| Formula | Symmetry | Functional | Remark | Result |
|---|---|---|---|---|
| orthorhombic Y₂ZnO₄ | Pnma, No. 62 | ML-r2SCAN+D4 | - | bulk modulus 122 GPa |
| iron-tantalum-boron metallic glass (59 at.% Fe, 8 at.% Ta and 33 at.% B) | - | ML-r2SCAN | a learned potential made the glass | density 8.43 g/cm³ |